# Predictions of a model fitted to DFT (not first-principles results)

Task: estimate the ML-r2SCAN+rVV10 with HSE06 band edges result for Re(0001) in contact with fluorite-structured CeO$_{2}$(110).
Answer: barrier height Φ$_{Bn}$ 0.71 eV

Task: estimate the ML-r2SCAN+rVV10 result for CuMnInSe$_{3}$ (Cm, No. 8) (300 K).
Answer: phonon thermal conductivity of the isotopically pure crystal 4.7 W/mK

Task: estimate the ML-r²SCAN result for the Au$_{3}$Cr/amorphous SiO$_{2}$ interface (remark: a learned potential made the glass).
Answer: rigid work of separation 0.33 J m-2

Q: What does an ML model of a dielectric-dependent hybrid with spin–orbit coupling give for PbTiO3/K0.5Na0.5TaO3 on KTaO3(001) (remark: this method failed a lab check)?
A: The E$_{c}$(K$_{0.5}$Na$_{0.5}$TaO$_{3}$) - E$_{c}$(PbTiO$_{3}$) is 0.30 eV.